Within ML-r²SCAN, Fe5Sb (C2/m) is found to have an energy of the lowest non-ferromagnetic order relative to the ferromagnetic state of 64 meV per magnetic atom.